Crystal  Space group  Method  Result
Ba13RaP6O7  No. 11  ML-r²SCAN+rVV10  effective mass of a hole (m*_h) 1.58 m₀
CsRb2Sr3Sc3Br18  No. 163  ML-r²SCAN+rVV10  effective mass of a hole (m*_h) 7.8 m₀
ordered SrHf0.75Zr0.25O3  No. 2  ML-DFT-r2SCAN  effective mass of a hole (m*_h) 3.7 m₀
ordered Ga3SbSe4.5S1.5  No. 44  ML-r²SCAN+rVV10  effective mass of a hole (m*_h) 1.82 m₀
PbGeBr4  No. 12  ML-r²SCAN+rVV10  effective mass of a hole (m*_h) 1.09 m₀
Ba3ZnO4  No. 62  ML-DFT-r2SCAN  effective mass of a hole (m*_h) 3.7 m₀
C12H18O5  No. 7  ML-r²SCAN+rVV10  effective mass of a hole (m*_h) 11.4 m₀
Ta2Co2InSb  No. 194  ML-r²SCAN+rVV10  effective mass of a hole (m*_h) 1.37 m₀
Ba6As2NCl3  No. 12  ML-r²SCAN+rVV10  effective mass of a hole (m*_h) 4.6 m₀
Rb2KScBr6  No. 14  ML-r²SCAN+rVV10  effective mass of a hole (m*_h) 12.1 m₀
AlPtRhS4  No. 74  ML-DFT-r2SCAN  effective mass of a hole (m*_h) 0.94 m₀
CsRbSeF6  P3  ML-DFT-r2SCAN  effective mass of a hole (m*_h) 15.6 m₀
Cs2KAuI2Cl4  No. 139  ML-r²SCAN+rVV10  effective mass of a hole (m*_h) 1.12 m₀
Ge4SeS3  Pm  ML-r²SCAN+rVV10  effective mass of a hole (m*_h) 0.61 m₀
ordered Ta0.25Nb0.75VO5  No. 6  ML-DFT-r2SCAN  effective mass of a hole (m*_h) 3.9 m₀
C2H6Cl3O2Nb  No. 2  ML-r²SCAN+rVV10  effective mass of a hole (m*_h) 10.1 m₀
Ba3(VSe4)(VO4)  No. 2  ML-DFT-r2SCAN  effective mass of a hole (m*_h) 1.59 m₀
C10H21Cl2N3OPt  No. 2  ML-r²SCAN+rVV10  effective mass of a hole (m*_h) 18.4 m₀
Mg3Mn4BeS8  No. 35  ML-r²SCAN+rVV10  effective mass of a hole (m*_h) 3.20 m₀
Ba2Fe2SiO7  No. 35  ML-r²SCAN+rVV10  effective mass of a hole (m*_h) 8.1 m₀
WZrTaO6  No. 9  ML-r²SCAN+U  effective mass of a hole (m*_h) 10.0 m₀
K2Bi8Se13  No. 51  ML-r²SCAN, averaged at 300 K, over all directions  mean hole effective mass m_h* 1.10 m₀
LiAlCd3Ag2S6  P-1  ML-r²SCAN+rVV10  effective mass of a hole (m*_h) 1.44 m₀
LaBi2O4I  No. 123  ML-DFT-r2SCAN  effective mass of a hole (m*_h) 0.88 m₀
KAcSeS  No. 160  ML-r²SCAN+rVV10  effective mass of a hole (m*_h) 1.68 m₀
Tl2HgF5  No. 15  ML-DFT-r2SCAN  effective mass of a hole (m*_h) 2.51 m₀
C12H14N8S2  No. 15  ML-r²SCAN+rVV10  effective mass of a hole (m*_h) 6.8 m₀
CdAsP  No. 160  ML-r²SCAN+rVV10  effective mass of a hole (m*_h) 0.39 m₀
InTaN2  No. 33  ML-DFT-r2SCAN  effective mass of a hole (m*_h) 1.19 m₀
RuAlN2  No. 1  ML-DFT-r2SCAN  effective mass of a hole (m*_h) 1.68 m₀
Rb3ScAs2  Ibam  ML-r²SCAN+rVV10  effective mass of a hole (m*_h) 0.87 m₀
NaOsYO6  No. 163  ML-DFT-r2SCAN  effective mass of a hole (m*_h) 5.7 m₀